In place of calculations or measurements, all entries below give a machine-learned model's estimate of what the named method would yield. Some random noise has been added.

At the ML-HSE06 level, the complex binding energy (sum of the two neutral formation energies minus that of the neutral pair) for a defect pair in rutile GeO2 with the P_Ge substitutional defect next to P at a site normally held by O is 2.44 eV.
The short answer is that the ML-HSE06 complex binding energy (sum of the two neutral formation energies minus that of the neutral pair) for the Nb_Si substitutional defect immediately neighbouring one As atom in place of a host Ge atom in SiGe is 1.0 eV.
The value we adopt for the ML-HSE06 pair binding energy (neutral charge states, negative if unbound) of interstitial Au immediately neighbouring an interstitial Zn atom in SiGe, ordered as zinc blende (the real alloy is random) is 1.3 eV.
Density functional theory with ML-HSE06 puts the pairing energy (isolated neutral defects minus neutral pair, positive if bound) for a single Au interstitial as a nearest neighbour of the Co interstitial in germanium at about 0.6 eV.
Here the defect-defect binding energy for the nearest-neighbour configuration of substitutional Sr on the Si site and the Ru_i defect in SiGe, ordered as zinc blende (the real alloy is random) (remark: all defects neutral) is given by ML-HSE06 as 2.5 eV.
Within the ML-r2SCAN+rVV10 approximation, the work of separation after relaxation for the Au(001)/CaWO4(001) (scheelite structure) boundary decorated with 0.92 ML of Cl (remark: this method failed a lab check: a work of adhesion's change between two substrates) takes the value about 0.43 J/m2.
The ML-HSE06 functional places the neutral-pair binding energy (positive when the pair is more stable than its separate neutral parts) for substitutional Al on the Si site and a substitutional Hf atom on neighbouring sites in Si at 0.3 eV.
Question: For a dopant-vacancy complex of composition Be3ZnV in germanium (remark: all defects neutral), what is the cumulative binding energy in ML-HSE06? Answer: 2.5 eV.
For the Pt(001)/Fe2P-type Pd2Si(11-21) boundary decorated with an amount of B equivalent to 1/4 ML (remark: this method has passed no lab check, and failed one on pairs that react), the ML-r2SCAN+rVV10 relaxed work of separation is about 3.3 J/m2.
Here the minimum segregation energy (interface minus semiconductor interior, at the most favourable site) for interstitial H located at the SiGe(001)/CaGe boundary (remark: an idealized interface) is given by ML-r2SCAN as about -1.59 eV.
For the work of adhesion (energy per area to part the interface into relaxed surfaces, leaving the impurity where the energy is lower) of the Ta(110)/Co2Si-type Ni2Si(100) junction incorporating H impurities at 2.6e14 cm⁻² (remark: not checked against measurements), ML-r2SCAN yields about 3.47 J/m2.
Next is Sn at a site normally held by Ge at the CoSi (FeSi type)/Ge(111) interface (remark: an idealized interface), where ML-r2SCAN puts the segregation energy (best interface site versus semiconductor bulk, negative values favour pile-up) at -0.77 eV.
The ML-HSE06 number for the pairwise binding energy of a pair of adjacent defects in Y2O3 (Ia-3) comprising Ge on the Y sublattice and one F atom in place of a host O atom (remark: all defects neutral) is about 1.00 eV.
With ML-HSE06, the neutral complex binding energy for the nearest-neighbour configuration of one B atom in place of a host Cd atom and the V_Te defect in zinc-blende CdTe is about 0.4 eV.
As for a single O interstitial adjacent to a single Zr atom replacing Ge in SiGe, the pair binding strength (energy by which the neutral pair lies below its separate neutral constituents) with ML-HSE06 comes out at 2.16 eV.
With exchange and correlation described by ML-HSE06, the binding energy (energy released when two neutral defects form a neutral pair) for Si substituting for Ga in the first coordination shell of one Nb atom in place of a host In atom in InGaAs2 (P-4m2) is 0.45 eV.
